Estimated by a model fitted to DFT

compound & theory & remark & work of separation [J/m^2] \\
\hline
HoNiSb(110) (F-43m) grown on KI(110) (Fm-3m) & ML-estimated r²SCAN+rVV10 & - & 0.52 \\
CuZn(110) on Ni2Si(101) (Co2Si structure) & ML-estimated r²SCAN+rVV10 & this method has passed no lab check, and failed one on pairs that react & 3.1 \\
ZrH$_{2}$(101) (I4/mmm) grown on Mo$_{2}$GaC(10-12) (P6$_{3}$/mmc) & ML-estimated r²SCAN+rVV10 & - & 2.61 \\
MnS(100) (Fm-3m) grown on SrO(100) (Fm-3m) & ML-estimated r²SCAN+rVV10 & - & 1.21 \\
NbGa$_{3}$(001) (I4/mmm) grown on Sb$_{2}$Te(0001) (P-3m1) & ML-estimated r²SCAN+rVV10 & - & 1.21 \\
P63/mmc Be(10-11) on Pm-3m YbIn(110) & ML-estimated r²SCAN+rVV10 & - & 2.23 \\
ZrSi(001) (Cmcm) grown on TaSb$_{2}$(20-1) (C2/m) & ML-estimated r²SCAN+rVV10 & - & 1.82 \\
CsH(100) (Fm-3m) grown on HfPdSn(100) (F-43m) & ML-estimated r²SCAN+rVV10 & - & 1.24 \\
Ti$_{2}$AlN(0001) (P6$_{3}$/mmc) grown on YI$_{3}$(0001) (R-3) & ML-estimated r²SCAN+rVV10 & this method failed a lab check: work of separation & 0.71 \\
P6/mmm NbAu2(11-20) on Fm-3m YH2(111) & ML-estimated r²SCAN+rVV10 & - & 2.49 \\
TiSi(210) (Pnma) grown on NdBO$_{3}$(101) (Pnma) & ML-estimated r²SCAN+rVV10 & this method failed a lab check: work of separation & 1.1 \\
AlP(110) (F-43m) grown on La$_{4}$Ti$_{3}$O$_{12}$(0001) (R-3) & ML-estimated r²SCAN+rVV10 & - & 0.73 \\
Fm-3m Cu(100) on I41/amd WB(001) & ML-estimated r²SCAN+rVV10 & - & 3.95 \\
V$_{2}$AlC(0001) (P6$_{3}$/mmc) grown on HfMo$_{2}$(111) (Fd-3m) & ML-estimated r²SCAN+rVV10 & - & 5.36 \\
I4/mmm Hf3Te2(001) on Fm-3m NaBr(100) & ML-estimated r²SCAN+rVV10 & this method failed a lab check: work of separation & 0.22 \\
BaPbO$_{3}$(001) (Imma) grown on Zn$_{2}$SnO$_{4}$(010) (Imma) [spinel (110)] & ML-estimated r²SCAN+rVV10 & - & 1.57 \\
GaAs(111)B (F-43m) grown on Cs$_{2}$O(0001) (R-3m) & ML-estimated r²SCAN+rVV10 & - & 0.56 \\
Ba$_{5}$Nb$_{4}$O$_{15}$(0001) (P-3m1) grown on Ge(110) (Fd-3m) & ML-estimated r²SCAN+rVV10 & - & 0.37 \\
YSb(100) (Fm-3m) grown on AgGaSe$_{2}$(101) (I-42d) & ML-estimated r²SCAN+rVV10 & this method failed a lab check: work of separation & 0.62 \\
TiO$_{2}$(110) (P4$_{2}$/mnm) grown on BaTiSi$_{3}$O$_{9}$(0001) (P-6c2) & ML-estimated r²SCAN+rVV10 & - & 1.63 \\
MgCu$_{2}$(111) (Fd-3m) grown on Mg$_{2}$Sn(111) (Fm-3m) & ML-estimated r²SCAN+rVV10 & this method failed a lab check: work of separation & 2.27 \\
Pnma LaInO3(100) on F-43m ZnSe(110) & ML-estimated r²SCAN+rVV10 & - & 1.13 \\
Ba(110)/CaWO$_{4}$(112) (scheelite type) & ML-estimated r²SCAN+rVV10 & this method failed a lab check: a work of adhesion's change between two substrates & 0.91 \\
Au(111) (Fm-3m) grown on KAgO(101) (I4/mmm) & ML-estimated r²SCAN+rVV10 & this method failed a lab check: work of separation & 0.68 \\